Estimates, from a fitted model

For each compound: ML-estimated highest phonon frequency [cm⁻¹]; ML-estimated compression modulus [GPa]; ML-estimated ΔH_f [eV/atom]; ML-estimated thermal conductivity κ [W/(cm K)]
LiMnMoAs$_{3}$ is 350 74 -0.43 0.035
triclinic Fe$_{2}$Al$_{0.6}$B$_{1.4}$O$_{5}$ (P$\bar{1}$, No. 2) is 1300 140 -2.28 0.033
TmVO$_{3}$ is 660 180 -3.32 0.047
Tb$_{2}$C$_{2}$O$_{7}$ is 1500 120 -2.79 0.020
Rb$_{2}$HfGe$_{2}$O$_{7}$ is 890 76 -2.53 0.022
AgCl$_{6}$Cs$_{2}$Sc is 320 27 -2.13 0.0053
DyI is 130 35 -1.18 0.014
Cs$_{2}$ReH$_{9}$ is 2000 13 -0.24 0.014
Rb$_{2}$Ru$_{2}$Pt is 400 30 0.15 0.14
Nb$_{4}$MoN$_{4}$ is 640 280 -1.05 0.23
Rb$_{2}$Hf$_{0.992}$Re$_{0.008}$Cl$_{6}$ is 320 14 -2.27 0.008
Ba$_{3}$Zn$_{2}$FeF$_{12}$ is 510 62 -3.38 0.013
NdGa$_{3}$B$_{4}$Se$_{12}$ is 810 39 -0.70 0.012
Tl2WCl6 is 350 20 -1.13 0.010
Sr2MgWS6 is 460 60 -1.51 0.012
Gd$_{0.98}$Eu$_{0.02}$H$_{3}$O$_{3}$ is 3500 71 -2.09 0.031